These calculated values have been blurred a little, so none is exact.

We report the approximate r²SCAN+rVV10 with HSE06 band edges Schottky barrier height for electrons for fcc Pd(110)/tetragonal SnO2(110) (remark: this method failed a lab check: a barrier's change between two metals on one substrate) as about 0.6 eV.
At the approximate DFT-r2SCAN level, the ΔE vs. main interface site (Si site, atomic layer 5 of Si) for the Si0.5Ge0.5/Si(110) heterojunction with P on an interfacial Ge or Si site (1.19 × 10¹⁴ atoms per square centimeter) (remark: the alloy is an ordered stand-in) is -0.01 eV.
[approximate DFT-r2SCAN] The shift of the VBO and CBO (AlAs − GaAs) for substitutional In on the Al or Ga site at the AlAs/GaAs(001) heterointerface (0.78 × 10¹⁴ atoms per square centimeter) is about 0.04 eV.
In approximate DFT-r2SCAN, the E(+3/+2) - E_VBM associated with the chlorine–calcium complex (Cl_O–Ca_Zr) in m-zirconium oxide (remark: the host may rearrange around Ca_Zr–Cl_O(+3); Ca_Zr–Cl_O(+3) may not be converged; the host may rearrange around Ca_Zr–Cl_O(+2); a lower state of Ca_Zr–Cl_O(+2) may be missing) is about -0.49 eV.
